Predictions of a model fitted to DFT for possibly hypothetical materials (not calculations):

- C2K4N2S [Pbam, orthorhombic]: ML-r2SCAN meta-GGA (remark: without LO-TO splitting) highest-frequency Γ mode without LO–TO splitting 2148 cm-1
- Cu4S6Se5Si2Sr5 [Cmc2_1, orthorhombic]: ML-r2SCAN meta-GGA (remark: without LO-TO splitting) highest-frequency Γ mode without LO–TO splitting 523 cm-1
- Fe2MoO6 [C2/c, monoclinic]: ML-r2SCAN+U (remark: without LO-TO splitting) highest-frequency Γ mode without LO–TO splitting 916 cm-1
- Ba2HfNa2Se5 [C2/m, monoclinic]: ML-r2SCAN+rVV10 (remark: without LO-TO splitting) highest-frequency Γ mode without LO–TO splitting 222 cm-1
- B2Na2O6Ti [C2/m, monoclinic]: ML-r2SCAN meta-GGA (remark: without LO-TO splitting) highest-frequency Γ mode without LO–TO splitting 1309 cm-1
- CsKLaF5 [P42/m]: ML-r2SCAN meta-GGA (remark: without LO-TO splitting) highest-frequency Γ mode without LO–TO splitting 401 cm-1
- Bi3Cs3PaSe8 [R-3m, rhombohedral]: ML-r2SCAN+rVV10 (remark: without LO-TO splitting) highest-frequency Γ mode without LO–TO splitting 184 cm-1
- CaMg2S5 [Pmmn, orthorhombic]: ML-r2SCAN+U (remark: without LO-TO splitting) highest-frequency Γ mode without LO–TO splitting 492 cm-1
- HfO6SiSr2 [Fm-3m, cubic]: ML-r2SCANh (remark: without LO-TO splitting) highest-frequency Γ mode without LO–TO splitting 865 cm-1
- Cu3Se2TaTe2 [Cmm2, orthorhombic]: ML-r2SCAN meta-GGA (remark: without LO-TO splitting) highest-frequency Γ mode without LO–TO splitting 277 cm-1
- MgSe [Pm-3n]: ML-HSEsol (remark: without LO-TO splitting) highest-frequency Γ mode without LO–TO splitting 325 cm-1
- F12N2Te [P1, triclinic]: ML-r2SCAN+rVV10 (remark: without LO-TO splitting) highest-frequency Γ mode without LO–TO splitting 1517 cm-1
- ThCo2P2 [P63cm]: ML-r2SCAN meta-GGA (remark: without LO-TO splitting) highest-frequency Γ mode without LO–TO splitting 405 cm-1
- hafnium(IV) nitride [C2/m, monoclinic]: ML-r2SCAN meta-GGA (remark: without LO-TO splitting) highest-frequency Γ mode without LO–TO splitting 760 cm-1
- BNO4 [Cc]: ML-r2SCANh (remark: without LO-TO splitting) highest-frequency Γ mode without LO–TO splitting 1649 cm-1
- La3Na3PoS7 [P2_12_12_1, orthorhombic]: ML-r2SCAN+rVV10 (remark: without LO-TO splitting) highest-frequency Γ mode without LO–TO splitting 297 cm-1